Estimates from a network trained on simulations for known or invented materials (not simulated directly).

Calculations on Bi0.61Mg0.2Ga0.1Y0.09Ox glass with ML-r²SCAN+rVV10 (remark: a learned potential made the glass) yield a Young modulus of 56 GPa.

With ML-DFT (PBEsol), we obtain for Ti2MoP [Cmcm] a predicted bandgap energy of 0.00 eV.

With ML-r²SCAN+rVV10 with HSE06 band edges, we obtain for trigonal NiTe2(0001) on pyrite-type PtAs2(110) (remark: this method failed a lab check) an n-type Schottky barrier of 0.22 eV.

Calculations on monolayer ZrS2 on Mg(10-10) with ML-r²SCAN+rVV10 yield an unrelaxed W_sep of 1.13 J m-2.